## intermetallic Zr2Nb (space group P4/nmm), neutral Nb vacancy, Nb-rich
ML-r2SCAN results
formation energy: 1.85 eV

## rubidium bromide (RbBr) (space group Fm-3m)
ML-r2SCAN+rVV10 results
compression modulus: 15.1 GPa

## YbTa14FeBi2Sb (space group P63mc), (0001) facet
ML-PBEsol results
E_surf: 1.72 J/m2

## Ti3Al2 (space group R-3m)
ML-r2SCAN results
ħω_p: 2.50 eV

## YAl(RhO3)2 (space group R-3)
ML-r2SCAN results
predicted energy gap: 2.04 eV

## Fr2SiAl4O9 (space group P21/c)
ML-HSE06 results
predicted energy gap: 5.66 eV

## intermetallic ScIrAu2 (space group P4/mmm)
ML-HSE06 results
predicted energy gap: 0.00 eV

## Ti2Ag2N3 (space group R-3m), (10-14) surface
ML-PBEsol results
E_surf: 0.99 J/m2